The numbers that follow are not calculations or measurements: all are machine-learned estimates of what the specified method would give. Some random noise has been added.

The entry for Ti at an interstitial site at the junction of In0.8Nb0.2O1.7 and Si(001) (remark: an idealized interface; a learned potential made the glass) records the surrogate r²SCAN bulk-to-interface segregation energy as about -1.89 eV.
For a system consisting of substitutional Al on the Ge site at the interface that Ge(110) forms with PtSi (remark: an idealized interface), the surrogate r²SCAN energy of segregation (dopant at the optimal interface site minus dopant in the semiconductor) is -1.3 eV.
Surrogate r²SCAN | one Ta atom in an interstitial position at the buried interface of Ga0.9Al0.1O1.5-covered Si(001) (remark: an idealized interface; a learned potential made the glass) | best-site segregation energy (interface minus semiconductor interior) | about -4.13 eV
Turning to the P(Al)-Ag(Al) complex in rhombohedral lanthanum aluminum oxide, the surrogate HSE association energy (neutral pair from neutral constituents, isolated defects minus complex) amounts to about 4.9 eV.
